All results below come from a machine-learned surrogate that estimates what the named method would give; none is a calculation or measurement. Some random noise has been added.

ML-estimated r2SCAN puts the dopant segregation energy for Co at an interstitial site placed at the Ni3Si-on-SiGe(001) interface (remark: an idealized interface) at about -2.7 eV.
As for substitutional Te on the Si site at the Si(001) face beneath a layer of ScNi2Ga (relaxed from COD 1523490) (remark: an idealized interface), the interfacial segregation energy with ML-estimated r2SCAN comes out at -1.34 eV.
System: C at an interstitial site at the Si(001) face beneath a layer of amorphous Ga0.7La0.3O1.5 (remark: an idealized interface; a learned potential made the glass); functional: ML-estimated r2SCAN; segregation energy (dopant energy at the best interface site minus that inside the semiconductor): -0.55 eV.
ML-estimated r2SCAN puts the segregation energy for a single Ga atom replacing Ge located at the Ge(110)/Ni3Ge boundary (remark: an idealized interface) at -0.35 eV.
Using ML-estimated r2SCAN, we find that the interfacial segregation energy (energy at the preferred interface site, taking the semiconductor interior as zero) for a single F interstitial located at the Si(111)/Yb3Ge5 boundary (remark: an idealized interface) is -2.65 eV.
For the Bi-on-Si substitution at the junction of Sc3Si5 and SiGe(110) (remark: an idealized interface), ML-estimated r2SCAN gives the interface segregation energy as about -1.8 eV.
The short answer is that the ML-estimated r2SCAN segregation energy (minimum dopant energy over interface sites minus its energy within the semiconductor) for the Mn interstitial at the interface of Si(001) with an overlayer of amorphous B0.9Hf0.1O1.55 (remark: an idealized interface; a learned potential made the glass) is 0.1 eV.
For reference, the ML-estimated r2SCAN best-site segregation energy (interface minus semiconductor interior) for the amorphous Ga0.7La0.3O1.5/Si(001) interface with As at a site normally held by Si (remark: an idealized interface; a learned potential made the glass) is -0.5 eV.
The ML-estimated r2SCAN prediction for the dopant segregation energy of an interface between HfW2 (relaxed from COD 1538989) and Si(110) containing an interstitial Al atom (remark: an idealized interface) is -2.45 eV.
Within ML-estimated r2SCAN, the interfacial dopant segregation energy for the Au_i defect at the interface of ScGe on SiGe(001) (remark: an idealized interface) comes to about -1.4 eV.
Q: What is the ML-estimated r2SCAN interface segregation energy (referenced to the dopant inside the semiconductor, negative if the best interface site attracts it) for the Se_Si substitutional defect at the interface between Cd and Si(001) (remark: an idealized interface)? A: -2.4 eV.
The predicted bulk-to-interface segregation energy for V3Si (A15) on SiGe(001) with P occupying one Si site at the interface (remark: an idealized interface), using ML-estimated r2SCAN, is -1.6 eV.
Note on a substitutional Mg atom at an interface site in the Yb/SiGe(110) stack (remark: an idealized interface): best-site segregation energy with ML-estimated r2SCAN is about -2.5 eV.
Method: ML-estimated r2SCAN; property: segregation energy (dopant energy at the best interface site minus that inside the semiconductor); structure: TiPdGe on Si(001) with C occupying one Si site at the interface (remark: an idealized interface); value: -0.93 eV.
Our ML-estimated r2SCAN estimate of the dopant segregation energy (positive if the dopant prefers the semiconductor interior to every interface site) for interstitial Li located at the Si(110)/Ru boundary (remark: an idealized interface) is -0.3 eV.
ML-estimated r2SCAN minimum segregation energy (interface minus semiconductor interior, at the most favourable site) for Li at an interstitial site at the boundary between Ge(111) and a film of TiC (remark: an idealized interface): -0.2 eV.
In the ML-estimated r2SCAN description of a substitutional B atom in the interfacial region of NbNi3/Si(001) (remark: an idealized interface), the best-site segregation energy is -1.0 eV.
